Surrogate-model predictions

1. monoclinic Ga2O3, Be_Ga-Cu_i pair: surrogate HSE06 pair binding energy at total charge +1 1.72 eV
2. 2H-MoS2, nearest-neighbour configuration of the Ta-on-Mo substitution and Ta substituting for Mo: ML-estimated HSE06 energy gain upon Ta_Mo(-1) + Ta_Mo(-1) → Ta_Mo–Ta_Mo(-2) -0.54 eV
3. monoclinic ZrO2, Ta substituting for Zr immediately neighbouring the Sn_Zr substitutional defect: ML-predicted HSE06 binding energy (positive if they attract) (between neutral defects) 0.44 eV
4. monoclinic HfO2, substitutional N on the O sublattice next to a Be atom at an interstitial site: estimated HSE06 binding energy of the +4 complex -0.81 eV
5. rock-salt MgO, C replacing a Mg atom paired with substitutional Lu on the Mg sublattice: surrogate HSE06 fixed-charge binding energy for C_Mg(+2) + Lu_Mg(+1) → C_Mg–Lu_Mg(+3) -0.18 eV
6. zircon (ZrSiO4), Cl_O-P_O pair: ML-predicted HSE06 binding energy (positive if they attract) (Cl_O(+1) + P_O(+5) → Cl_O–P_O(+6)) -1.08 eV
7. CuAu-type InGaAs2, Cl_As-Na_i pair, an ordered alloy: ML-predicted HSE06 binding energy of the neutral pair 0.22 eV
8. zinc-blende GaAs (F-43m), Be on Ga's site next to Sc on Ga's site: ML-HSE06 Fermi-level-dependent binding energy at mid-gap 0.03 eV
9. 4H-SiC (P63mc), complex of a single Sc atom replacing Si and an extra Na atom between lattice sites at nearest-neighbour separation: ML-predicted HSE06 binding energy for all-neutral constituents 3.47 eV
10. diamond cubic silicon (Fd-3m), vanadium in an interstitial position complexed with a P substitutional: surrogate HSE binding energy for neutral defects (positive = bound) 0.51 eV
11. hexagonal GaN, nearest-neighbour pair of K at a site normally held by Ga and an extra Fe atom between lattice sites: ML-estimated HSE06 energy released by the reaction K_Ga(-2) + Fe_i(+1) → K_Ga–Fe_i(-1) 1.51 eV
12. diamond, nearest-neighbour configuration of Ge occupying one C site and Zn substituting for C: ML-predicted HSE06 reaction energy gain for Ge_C(0) + Zn_C(-1) → Ge_C–Zn_C(-1) -0.23 eV
13. β-Si3N4, vacant N site with In at a site normally held by Si as its nearest neighbour: ML-predicted HSE06 binding energy (positive if they attract) (In_Si(-1) + v_N(0) → In_Si–v_N(-1)) 1.77 eV
14. tetragonal SrTiO3 (I4/mcm), substitutional Ge on the Sr sublattice paired with a C interstitial: ML-predicted HSE06 neutral binding energy 1.73 eV
15. alpha-Al2O3, interstitial Na immediately neighbouring the Fe_i defect: estimated HSE06 binding energy (positive if they attract) (Fermi level at mid-gap) -0.24 eV
16. InGaZnO4 (P2/m), hydrogen at an interstitial site neighboring vanadium at an interstitial site, atomically ordered alloy: ML-predicted HSE binding energy Eb for (H(i)–vanadium(i))⁰ from H(i)⁺¹ + vanadium(i)⁰ + e⁻ (positive means attraction) 0.36 eV
17. cubic BAs (F-43m), first-neighbour pair formed by In at a site normally held by B and a single Cu interstitial: surrogate HSE06 binding energy for In_B(0) + Cu_i(+1) → In_B–Cu_i(+1) 0.22 eV
18. bixbyite In2O3 (Ia-3), Mg on In's site next to Sr on In's site: ML-HSE06 E_B (neutral) 1.01 eV
19. zinc-blende ZnSe, Hf on Zn's site next to interstitial N: ML-HSE06 binding energy, neutral complex from neutral partners 2.14 eV
20. zinc-blende Si0.5Ge0.5, vanadium incorporated on the Si sublattice complexed with a Si vacancy, an ordered alloy: estimated HSE06 hybrid DFT binding energy of the complex ((vanadium_Si-V_Si)^0 formed from vanadium_Si^0 + V_Si^0, positive if bound) 0.53 eV
21. wurtzite AlN, substitutional Fe on the Al sublattice paired with Re substituting for Al: surrogate HSE06 complex binding energy with E_F at the valence band's top -0.46 eV
22. germanium, interstitial Ni directly beside interstitial F: ML-estimated HSE06 charge-conserving binding energy for F_i(+1) + Ni_i(0) → F_i–Ni_i(+1) 0.21 eV